Estimates, from a fitted model

compound | ML-estimated melting temperature T_m [K]
RbPrF$_{4}$, 1272
CaCu, 847
hexagonal Ni$_{5}$Pb$_{3}$ [P6$_{3}$/mcm], 1105
IrAs, 1616
K4In6Ag14Te9S9, 983
Rb$_{3}$MnBr$_{5}$, 772
CuAlB4, 1534
La$_{2}$C$_{1.0311}$N$_{1.9149}$, 1780
SiO$_{5}$, 423
CuLi$_{3}$, 590
Yb$_{1.9}$Dy$_{0.1}$Si$_{2}$O$_{7}$, 2190
aluminum monoxide, 1923
hexagonal TbMn$_{6}$Si$_{6}$ [P6/mmm], 1704
Be13Sn, 1683
AuV, 1684
Na8CeO6 [R-3], 1275